Learned estimates of DFT results for known or invented materials:

Ge<sub>81</sub>Si<sub>19</sub> glass; ML-r²SCAN (remark: a learned potential made the glass; the modulus is about 15% above a fully relaxed glass's); Young modulus 88 GPa
amorphous Fe75B17Co8; ML-r²SCAN (remark: a learned potential made the glass; the modulus is about 15% above a fully relaxed glass's); Young modulus 170 GPa
Al<sub>29</sub>Ge<sub>36</sub>Se<sub>35</sub> glass; ML-r²SCAN+rVV10 (remark: a learned potential made the glass); Young modulus 63 GPa
Si–N glass (90 at.% Si and 10 at.% N, mass density 2.416 g cm⁻³); ML-r²SCAN+rVV10 (remark: a learned potential made the glass); Young modulus 126 GPa